compound & space group & case & method & κ$_L$,c [W/(m K)] \\
\hline
YCdScS$_4$ & Imma, No. 74 & at 300 K & ML-r2SCAN & 5 \\
Cs$_2$Mn$_3$Te$_4$ & Ibam, No. 72 & at 300 K & ML-r2SCAN+rVV10 & 0.9 \\
La$_{10}$Te$_{15}$MoSe & Cm, No. 8 & at 300 K & ML-r2SCAN+rVV10 & 0.9 \\
PbWO$_3$(SeO$_3$) & P-1, No. 2 & at 300 K & ML-r2SCAN & 1.1 \\